These calculated values have been blurred a little, so none is exact.

Approximate HSE06 hybrid DFT predicts the binding energy (positive if they attract) (N_O(+3) + Si_Zr(0) → N_O–Si_Zr(+3)) for N on O's site next to Si on Zr's site in monoclinic ZrO2 (P21/c) (remark: the host may rearrange around N_O(+3)) to be about 2.48 eV.
Approximate PBE0 puts the transition level above valence band (+1/0) for the (H_{i} + N_{O}) complex in periclase (magnesium oxide) at 1.23 eV.
The table lists the approximate r2SCAN meta-GGA energy relative to the main interface site (in place of N, in the sixth atomic layer of GaN) for interfacial N-site Se in the Al0.25Ga0.75N/GaN(0001) heterostructure (2.85×10¹⁴ per cm²) as about -0.02 eV.
Approximate HSE06 hybrid DFT puts the partition energy (inside Si less inside Si0.75Ge0.25) for the H interstitial at the interface between the Si layer and the underlying Si0.75Ge0.25(001) (1.66×10¹⁴ per cm²) (remark: the alloy is an ordered stand-in) at 0.0 eV.
In the approximate HSE06 hybrid DFT description of S substituting for Ge or Si at the Si0.75Ge0.25/Si(110) heterointerface (1.19×10¹⁴ per cm²) (remark: the alloy is an ordered stand-in), the segregation energy (from the interior of Si) is about -0.12 eV.
Turning to a cubic Nb(110) contact to cubic ThNiSn(110) (remark: this method failed a lab check: a barrier's change between two metals on one substrate), the approximate r2SCAN+rVV10 with HSE06 band edges electron barrier amounts to 0.1 eV.
